crystal  symmetry  system  method  remark  result
Pd14GaSn  P4/mmm  -  ML-r2SCAN meta-GGA  -  mean linear thermal expansion at 300 K 12.6 ppm/K
BaGeSi3O9  P-6c2  -  ML-r2SCAN meta-GGA  -  shear modulus 68 GPa
Ta2Ni on top of Si (110)  -  -  ML-r2SCAN with HSE06 band edges  this method failed a lab check  electron barrier 0.49 eV
Mg2AgGeSb2S5  P-1  -  ML-r2SCAN+rVV10  -  mean linear thermal expansion at 300 K 11.6 ppm/K
Li-doped Au at 800 K  -  -  ML-r2SCAN meta-GGA  -  free energy of segregation to grain boundaries -0.08 eV
Y3CdAu2  P4/mmm  -  ML-r2SCAN meta-GGA  -  plasma frequency 4.55 eV
Rh (111) deposited on wurtzite-structured ZnO (10−10)  -  -  ML-r2SCAN+rVV10 with HSE06 band edges  -  electron barrier 0.47 eV
LiAl4O6F  C2  (001) surface, from the bulk band edges  ML-HSE06 hybrid DFT  -  ionization energy 9.01 eV
Co on top of CdZnTe2 (110)  -  -  ML-r2SCAN meta-GGA  -  interface energy 1.98 J/m²
Ga3Hf2Gd4N3  R-3m  -  ML-r2SCAN meta-GGA  -  predicted band gap 0.00 eV
TiTl3Ni3F13  P-1  -  ML-r2SCAN+U  without LO-TO splitting  highest zone-center phonon frequency 585 cm-1
crystalline Ag3Pt/a-Al2O3  -  -  ML-r2SCAN meta-GGA  a learned potential made the glass  unrelaxed work of separation 0.72 J/m²